Estimated by a model fitted to DFT

BaCu2S2(100) (Pnma) grown on TiO2(101) (I4_1/amd) by estimated r2SCAN+rVV10 -> work of separation 0.88 J/m²
LaTe(100) (Fm-3m) grown on YPt2(110) (Fd-3m) by estimated r2SCAN+rVV10 -> work of separation 1.99 J/m²
HoRh(111) (Pm-3m) grown on ZrOS(100) (P2_13) by estimated r2SCAN+rVV10 (remark: this method failed a lab check: work of separation) -> work of separation 2.68 J/m²
P4/mmm CuAu(001) on Pm-3m Ti3InN(111) by estimated r2SCAN+rVV10 -> work of separation 3.42 J/m²
WC(11-20) (P-6m2) grown on MoO2(001) (P4_2/mnm) by estimated r2SCAN+rVV10 -> work of separation 3.72 J/m²
Fm-3m Ni(100) on P42/mnm RuO2(110) by estimated r2SCAN+rVV10 -> work of separation 2.62 J/m²
interface between Fe(110) and SnO(001) by estimated r2SCAN+rVV10 (remark: this method failed a lab check: a work of adhesion's change between two substrates) -> work of separation 1.81 J/m²
TiSi(001) (Pnma) grown on LiTl(100) (Pm-3m) by estimated r2SCAN+rVV10 -> work of separation 1.61 J/m²
Pa(110) (I4/mmm) grown on PrCd(111) (Pm-3m) by estimated r2SCAN+rVV10 -> work of separation 2.59 J/m²
Ti3O(0001) (P-31c) grown on La2GeI2(0001) (R-3m) by estimated r2SCAN+rVV10 (remark: this method failed a lab check: work of separation) -> work of separation 0.82 J/m²
BaZrO3(110) (Pm-3m) grown on AgGaSe2(101) (I-42d) by estimated r2SCAN+rVV10 -> work of separation 0.8 J/m²
Pnma IrSi(101) on Fm-3m NaI(100) by estimated r2SCAN+rVV10 (remark: this method failed a lab check: work of separation) -> work of separation 0.35 J/m²
TiC(100) (Fm-3m) grown on Li3As(0001) (P6_3/mmc) by estimated r2SCAN+rVV10 (remark: this method failed a lab check: work of separation) -> work of separation 0.83 J/m²
Re(10-10) (P6_3/mmc) grown on Y3Ge5(001) (Fdd2) by estimated r2SCAN+rVV10 -> work of separation 3.75 J/m²
ScSb(100) (Fm-3m) grown on Mo3Al2C(100) (P4_132) by estimated r2SCAN+rVV10 -> work of separation 2.41 J/m²
P6/mmm NbAu2(11-20) on Cmcm ScGe(111) by estimated r2SCAN+rVV10 -> work of separation 2.81 J/m²
I4/mmm Ba2ZnN2(001) on Pbam PbZrO3(001) by estimated r2SCAN+rVV10 -> work of separation 2.91 J/m²
HfTe3(001) (P2_1/m) grown on MgAg(111) (Pm-3m) by estimated r2SCAN+rVV10 -> work of separation 1.03 J/m²
Gd2BiO2(001) (I4/mmm) grown on TiAl(001) (P4/mmm) by estimated r2SCAN+rVV10 -> work of separation 4 J/m²
P63/mmc Ti(0001) on Immm Ti3B4(001) by estimated r2SCAN+rVV10 -> work of separation 3.84 J/m²
W(111) (Im-3m) grown on K2Se(110) (Fm-3m) by estimated r2SCAN+rVV10 (remark: this method failed a lab check: work of separation) -> work of separation 1.13 J/m²
PtSn(10-10) (P6_3/mmc) grown on RbSmO2(0001) (R-3m) by estimated r2SCAN+rVV10 (remark: this method failed a lab check: work of separation) -> work of separation 0.5 J/m²
CuAl2(110) (I4/mcm) grown on SrCaGe(001) (Pnma) by estimated r2SCAN+rVV10 (remark: this method failed a lab check: work of separation) -> work of separation 1.72 J/m²
HoTl(100) (Pm-3m) grown on BaSe(100) (Fm-3m) by estimated r2SCAN+rVV10 (remark: this method failed a lab check: work of separation) -> work of separation 0.95 J/m²
CdCN2(11-20) (R-3m) grown on RuSb2(110) (Pnnm) by estimated r2SCAN+rVV10 -> work of separation 0.7 J/m²
PtF4(110) (Fdd2) grown on SiO2(110) (I-42d) by estimated r2SCAN+rVV10 -> work of separation 1.68 J/m²
SrO2(001) (I4/mmm) grown on ZnO2H2(001) (P2_12_12_1) by estimated r2SCAN+rVV10 -> work of separation 0.71 J/m²
Pd2Ge(11-21) (P-62m) grown on CoGe(100) (C2/m) by estimated r2SCAN+rVV10 -> work of separation 2.61 J/m²
K(110) on Ta3N5(110) (pseudobrookite structure) by estimated r2SCAN+rVV10 (remark: this method failed its lab check) -> work of separation 1.02 J/m²
Os(10-11) (P6_3/mmc) grown on Ni3C(01-12) (R-3c) by estimated r2SCAN+rVV10 -> work of separation 5 J/m²
Nb5Se4(110) (I4/m) grown on LuPd(100) (Pm-3m) by estimated r2SCAN+rVV10 -> work of separation 2.26 J/m²
Sb2Te(0001) (P-3m1) grown on CaCd2P2(0001) (P-3m1) by estimated r2SCAN+rVV10 (remark: this method failed a lab check: work of separation) -> work of separation 0.63 J/m²